- HgIrF6 in R-3: ML-PBEsol+U (remark: without LO-TO splitting) ω_max(Γ) 593 cm-1